Estimated by a model fitted to DFT

Task: estimate the estimated r2SCAN+rVV10 result for Fd-3m C(110) on Pbca HfO2(010).
Answer: W_sep 2.47 J/m^2

Task: estimate the estimated r2SCAN+rVV10 result for Pnma NdScO3(100) on R-3m RbLaO2(10-14).
Answer: W_sep 0.95 J/m^2

Q: What does estimated r2SCAN+rVV10 give for Fd-3m LaRh2(110) on Cmcm ScGe2(010)?
A: The W_sep is 3.48 J/m^2.

Task: estimate the estimated r2SCAN+rVV10 result for a trigonal BaSb2O6(10-11)/rhombohedral InF3(10-14) stack.
Answer: W_sep 1.4 J/m^2

Q: What does estimated r2SCAN+rVV10 give for a cubic TmAu(100)/cubic NbC(100) stack?
A: The W_sep is 2.72 J/m^2.

Q: What does estimated r2SCAN+rVV10 give for a hexagonal Zr(10-11)/tetragonal SrS2(001) stack (remark: this method failed a lab check: work of separation)?
A: The W_sep is 3.49 J/m^2.

Task: estimate the estimated r2SCAN+rVV10 result for a CsCl-type PrCd(110)/half-Heusler ThNiSn(100) stack (remark: this method failed a lab check: work of separation).
Answer: W_sep 1.95 J/m^2

Q: What does estimated r2SCAN+rVV10 give for a cubic TiW(100) [bcc (100)]/tetragonal Sr2ZnN2(001) stack (remark: this method failed a lab check: work of separation)?
A: The W_sep is 1.63 J/m^2.

Task: estimate the estimated r2SCAN+rVV10 result for P21/c As2Se3(010) on Pnma SrZrO3(010).
Answer: W_sep 0.54 J/m^2

Q: What does estimated r2SCAN+rVV10 give for P-3m1 Nd2O2Se(0001) on F-43m BeS(111)B?
A: The W_sep is 1.32 J/m^2.

Q: What does estimated r2SCAN+rVV10 give for P63/mmc Mg(10-10) on P6/mmm YSi2(10-10)?
A: The W_sep is 1.51 J/m^2.

Q: What does estimated r2SCAN+rVV10 give for P6/mmm ScB2(10-11) on Pa-3 RuTe2(110) (remark: this method failed a lab check: work of separation)?
A: The W_sep is 2.32 J/m^2.

Q: What does estimated r2SCAN+rVV10 give for an orthorhombic Ca2Ge(001)/rhombohedral RbSmS2(11-20) stack?
A: The W_sep is 0.99 J/m^2.

Q: What does estimated r2SCAN+rVV10 give for a bcc Na(110)/orthorhombic IrGe(001) stack?
A: The W_sep is 1.69 J/m^2.

Q: What does estimated r2SCAN+rVV10 give for Pm-3m TmMg(110) on Ama2 Sr2SnS4(100) (remark: this method failed a lab check: work of separation)?
A: The W_sep is 1.86 J/m^2.

Task: estimate the estimated r2SCAN+rVV10 result for a cubic TiRu(100)/tetragonal FeNi(001) stack.
Answer: W_sep 3.99 J/m^2

Q: What does estimated r2SCAN+rVV10 give for La(111) on Y-ended YB2(0001) (aluminium diboride structure) (remark: this method has passed no lab check, and failed one on pairs that react)?
A: The W_sep is 1.73 J/m^2.

Task: estimate the estimated r2SCAN+rVV10 result for a tetragonal Pd4Se(001)/rhombohedral LiPb(10-11) stack.
Answer: W_sep 2.55 J/m^2

Task: estimate the estimated r2SCAN+rVV10 result for a B2 ErMg(110)/orthorhombic LiB3O5(100) stack (remark: this method failed a lab check: work of separation).
Answer: W_sep 1.49 J/m^2

Task: estimate the estimated r2SCAN+rVV10 result for Ir(111) on Mo2C(111) (ζ-Fe2N structure) (remark: this method has passed no lab check, and failed one on pairs that react).
Answer: W_sep 4.17 J/m^2

Task: estimate the estimated r2SCAN+rVV10 result for a fcc Cu(111)/tetragonal FeNi(001) stack.
Answer: W_sep 3.39 J/m^2

Q: What does estimated r2SCAN+rVV10 give for Fm-3m Ag(110) on Fm-3m Al(111)?
A: The W_sep is 1.86 J/m^2.

Q: What does estimated r2SCAN+rVV10 give for a cubic AcH2(111)/hexagonal TiB2(10-12) stack?
A: The W_sep is 1.89 J/m^2.

Task: estimate the estimated r2SCAN+rVV10 result for a hexagonal Ta2AlC(0001)/rhombohedral LaAlO3(11-20) stack (remark: this method failed a lab check: work of separation).
Answer: W_sep 2.07 J/m^2